A fitted model's guesses (not simulated directly):

ML-r2SCAN+rVV10 with HSE06 band edges gives a 1T-TaSe2 contact to 1L-Sb2Te3 (remark: this method failed a lab check) an electron barrier of 0.39 eV.

an ML model of a dielectric-dependent hybrid + SOC predicts that the BaxPb1−xHfO3 (x = 0.5)–PbZrxTi1−xO3 (x = 0.5) heterointerface (substrate: SrTiO3(001)) (remark: this method failed a lab check) has an electron barrier from the first layer into the second of -0.42 eV.

ML-r²SCAN predicts that dilute-limit Al incorporation in Cr in Im-3m has a heat of solution from its element of -0.40 eV.

ML-r²SCAN predicts that TiMoN2 in Cmc2_1 has a bulk modulus of 331 GPa.

ML-HSE06 + SOC predicts that CdSe/Zn0.9375Cd0.0625Te on InAs(001) (remark: this method failed a lab check) has an electron barrier from the first layer into the second of 1.32 eV.

ML-r2SCAN+rVV10 predicts that Ba2SrCa5Bi2Se5 in P4/n has a static permittivity of 13.8.

ML-r²SCAN predicts that AgCdIn2S4 in I-42m has a shear modulus of 10.7 GPa.

ML-r²SCAN predicts that Mg3Sc3NbSi2O14 in P321 has a static permittivity of 18.0.

ML-r²SCAN gives K3U2NpO9 in P-3m1 an electronic permittivity by r2SCAN of 4.75.

ML-r²SCAN gives the (101) surface of BaNiGe in Pnma a surface energy of 0.53 J/m².

ML-r2SCAN+rVV10 predicts that the (122) surface of Gd4NbBi3S2O11 in P-1 has a surface energy of 0.84 J/m².

ML-PBEsol+U gives ErVS2O2 in I41/amd (remark: without LO-TO splitting) a top optical phonon of 800 cm⁻¹.

ML-r²SCAN gives dilute-limit O incorporation in Zr in P6/mmm a heat of solution from its element of -3.70 eV.

ML-r²SCAN gives H-terminated diamond(111) covered by Rh2Si an interface energy of 0.65 J/m².

ML-r²SCAN predicts that BaLa2O4 in Fd-3m has a mean electron mass of 0.54 electron masses.

ML-LDA predicts that the (20-1) surface plane of Ti6Cd4Tl2N3 in C2/m has a work function of 4.38 eV.

ML-r2SCAN+rVV10 gives a Bi(0001) contact to 1L-MoSi2N4 a unrelaxed work of separation of 0.24 J/m².

ML-HSE06 predicts that S on O's site in Mg3NiO4 in Pm-3m (remark: further charges may be stable) has a transition level above valence band (+1/0) of 0.56 eV.

ML-r2SCAN with HSE06 band edges predicts that In on Cd's site in CdZn7Se8 in F-43m (remark: further charges may be stable) has a transition level above valence band (+1/0) of 2.18 eV.

ML-r²SCAN gives dilute-limit Ni incorporation in Pt a heat of solution from its element of -0.39 eV.

ML-r2SCAN+rVV10 with HSE06 band edges gives the R-3m SmSI(0001)/Pnma SrY2O4(001) heterojunction (remark: 4f levels left out) a valence offset (film less substrate) of -0.28 eV.

an ML model of a learned potential gives amorphous C77Sc23 oxynitride with 38% N a density of 3.59 g/cm³.

ML-r2SCAN+rVV10 gives Li5U5Mn3Zn2Se20 in R3m (T = 300 K) an isotopically pure lattice thermal conductivity of 1.90 W/(m K).

ML-r2SCAN+rVV10 with HSE06 band edges gives V on Mo's site in WMoSe4 in Cmm2 (in the growth that favours it most) (remark: further charges may be stable) a formation energy with Fermi level in mid gap of -0.20 eV.